Surrogate-model predictions for known or invented materials:

| compound | symmetry | functional | effective mass of holes [m0] |
|---|---|---|---|
| Ca2 N2 Se1 | C2/c | ML-r2SCAN meta-GGA | 2.2 |